| Compound | Space group | Theory | Remark | Result |
|---|---|---|---|---|
| KYO2 | R-3m, rhombohedral | ML-HSE | - | high-frequency dielectric constant 3.2 |
| Ti4P3 on In2AsP (110) | - | ML-r2SCAN with HSE06 band edges | this method failed a lab check | n-type barrier height -0.1 eV |
| amorphous Si29Ge34Se37 | - | ML-r2SCAN+rVV10 | a learned potential made the glass | elastic modulus 48 GPa |
| Ho2ScW3BrCl2O12 | P-1 | ML-r²SCAN | - | m_e* 2.7 mₑ |
| SrAg2Ru2Br12 | P21, monoclinic | ML-r2SCAN+rVV10 | - | hole effective mass 5 mₑ |
| amorphous Si0.59Mg0.41O1.216N0.249 | - | ML-r2SCAN+rVV10 | a learned potential made the glass | density ρ 2.8 g/cm^3 |
| Al3Sc(111) on SnO2(101) (rutile structure) | - | ML-r2SCAN+rVV10 | this method failed a lab check | separation work 2.9 J m-2 |
| K3Cr3W4S2O24 | R3, rhombohedral | ML-r2SCAN+U | - | m_e* 4 mₑ |